the Ru(10-11)/1L-α-In2Se3 (octahedral In down) junction was studied in ML-r2SCAN+rVV10, where its unrelaxed work of adhesion equals 3.7 J m-2. Within ML-r2SCAN+rVV10, the Zn(0001)/1L-Sb2Te3 junction is found to have an unrelaxed work of adhesion of 0.5 J m-2. monolayer BiOBr on TaC(100) was studied in ML-r2SCAN+rVV10, where its unrelaxed work of adhesion equals 0.5 J m-2. monolayer MoTe2 on WSi2(110) was studied in ML-r2SCAN+rVV10, where its unrelaxed work of adhesion equals 1.0 J m-2.